Machine-learning estimates, not calculations

Ba$_3$As$_2$O$_8$(0001)/MgCl$_2$(0001) stack
functional: estimated r²SCAN+rVV10
interfacial work of separation: 0.23 J/m²

F-43m BeSe(110) on Fm-3m SrCl2(110)
functional: estimated r²SCAN+rVV10
interfacial work of separation: 0.5 J/m²

Pm-3m ZrRh3(100) on P6/mmm AlB2(10-12)
functional: estimated r²SCAN+rVV10
interfacial work of separation: 4.84 J/m²

LiPd(10$\bar{1}$0)/CdSiAs$_2$(110) stack
functional: estimated r²SCAN+rVV10
remark: this method failed a lab check: work of separation
interfacial work of separation: 1.98 J/m²

tetragonal MoO$_2$(100)/Hf$_3$Ge$_2$(110) stack
functional: estimated r²SCAN+rVV10
interfacial work of separation: 3.8 J/m²

RuAl(100)/SrAg$_5$(10$\bar{1}$0) stack
functional: estimated r²SCAN+rVV10
interfacial work of separation: 2.72 J/m²

Ti$_2$AlC(0001)/BaNb$_7$O$_9$(001) stack
functional: estimated r²SCAN+rVV10
interfacial work of separation: 2.48 J/m²

Ga(010) on SrMoO3(110) (cubic perovskite structure)
functional: estimated r²SCAN+rVV10
remark: this method has passed no lab check, and failed one on pairs that react
interfacial work of separation: 1.41 J/m²